# Surrogate-model predictions for materials that may not exist

Formula & Space group & Case & Theory & Remark & Result \\
\hline
Ga7AlP8 & F-43m & Ge_Al defect & an ML model of the study of a defect (r2SCAN, against HSE06's band edges) & further charges may be stable & defect formation energy E_f (EF at midgap, most favorable chemical potentials) 0.22 eV \\
C9H9NO2S & P-1 & O_C defect, at the defect's most favorable μ limit & ML-r2SCAN with HSE06 band edges & further charges may be stable & defect formation enthalpy with the Fermi energy at midgap 0.56 eV \\
AgCd2GaS4 & Pmn21 & Hf on Ga's site, in the growth that favours it most & ML-r2SCAN with HSE06 band edges & further charges may be stable & defect formation enthalpy with the Fermi energy at midgap 0.73 eV \\
CaBi2ZrO6 & R3 & V_Ca defect, at the defect's most favorable μ limit & ML-r2SCAN with HSE06 band edges & further charges may be stable & defect formation enthalpy with the Fermi energy at midgap 0.05 eV \\
Pt2SnS6 & C2/m & Nb_Sn defect, at the defect's most favorable μ limit & ML-r2SCAN+rVV10 with HSE06 band edges & further charges may be stable & defect formation enthalpy with the Fermi energy at midgap 1.01 eV \\
MgBeS2 & I-42d & Ga_Be defect, at the defect's most favorable μ limit & ML-r2SCAN with HSE06 band edges & further charges may be stable & defect formation enthalpy with the Fermi energy at midgap -0.12 eV \\
Ca3ZrSi2O9 & P21/c & P on Si's site, in the growth that favours it most & ML-r2SCAN with HSE06 band edges & further charges may be stable & defect formation enthalpy with the Fermi energy at midgap -0.23 eV \\
Ag3Cu3P2S8 & P1 & interstitial Mg & an ML model of the study of a defect (r2SCAN, against HSE06's band edges) & further charges may be stable & defect formation energy E_f (EF at midgap, most favorable chemical potentials) 3.26 eV \\
BaPt(SO4)2 & C2/m & S_i defect, at the defect's most favorable μ limit & ML-r2SCAN with HSE06 band edges & further charges may be stable & defect formation enthalpy with the Fermi energy at midgap 5.05 eV \\
kotoite (magnesium orthoborate) & - & H_i defect, at the defect's most favorable μ limit & ML-r2SCAN with HSE06 band edges & further charges may be stable & defect formation enthalpy with the Fermi energy at midgap 2.02 eV \\
MgAl2Te4 & I-4 & Fe_Al defect, at the defect's most favorable μ limit & ML-r2SCAN+rVV10 with HSE06 band edges & further charges may be stable & defect formation enthalpy with the Fermi energy at midgap 0.55 eV \\
Ca7AlRhN7 & Ibam & Si_Rh defect & an ML model of the study of a defect (r2SCAN, against HSE06's band edges) & further charges may be stable & defect formation energy E_f (EF at midgap, most favorable chemical potentials) 1.14 eV \\
Pb2AcPaSe6 & R3 & Pb vacancy, in the growth that favours it most & ML-r2SCAN+rVV10 with HSE06 band edges & further charges may be stable & defect formation enthalpy with the Fermi energy at midgap 0.21 eV \\
CuAlSeS & I212121 & In_Al defect, at the defect's most favorable μ limit & ML-r2SCAN with HSE06 band edges & further charges may be stable & defect formation enthalpy with the Fermi energy at midgap 0.19 eV \\
Mn3Ge2Se15 & Pnma & V_Se defect, at the defect's most favorable μ limit & ML-r2SCAN+rVV10 with HSE06 band edges & further charges may be stable & defect formation enthalpy with the Fermi energy at midgap 0.72 eV \\
Y3CuGeSe7 & P63 & Mg_Y defect, at the defect's most favorable μ limit & ML-r2SCAN with HSE06 band edges & further charges may be stable & defect formation enthalpy with the Fermi energy at midgap 0.76 eV \\
Ca3Al2P4 & Pnnm & V_P defect, at the defect's most favorable μ limit & ML-r2SCAN+rVV10 with HSE06 band edges & further charges may be stable & defect formation enthalpy with the Fermi energy at midgap 1.11 eV \\
Ca(BF4)2 & I-4m2 & Cr on B's site, in the growth that favours it most & ML-r2SCAN with HSE06 band edges & further charges may be stable & defect formation enthalpy with the Fermi energy at midgap 0.93 eV \\
hafnium molybdate & C2/m & Hf_i defect, at the defect's most favorable μ limit & ML-r2SCAN+rVV10 with HSE06 band edges & further charges may be stable & defect formation enthalpy with the Fermi energy at midgap 0.45 eV \\
Ba2GaNbO6 & I4/m & V_Nb defect, at the defect's most favorable μ limit & ML-r2SCAN with HSE06 band edges & further charges may be stable & defect formation enthalpy with the Fermi energy at midgap 2.50 eV \\
YBO3 & R-3c & Y vacancy, in the growth that favours it most & ML-r2SCAN with HSE06 band edges & further charges may be stable & defect formation enthalpy with the Fermi energy at midgap 1.33 eV \\
YTa3N6 & Pnma & W on Ta's site, in the growth that favours it most & ML-r2SCAN with HSE06 band edges & further charges may be stable & defect formation enthalpy with the Fermi energy at midgap 0.11 eV \\
RuSi4P4 & P1 & Cu_P defect, at the defect's most favorable μ limit & ML-r2SCAN with HSE06 band edges & further charges may be stable & defect formation enthalpy with the Fermi energy at midgap 2.33 eV \\
BiScS3 & P21/m & Ti on Sc's site, in the growth that favours it most & ML-r2SCAN+rVV10 with HSE06 band edges & further charges may be stable & defect formation enthalpy with the Fermi energy at midgap 0.19 eV \\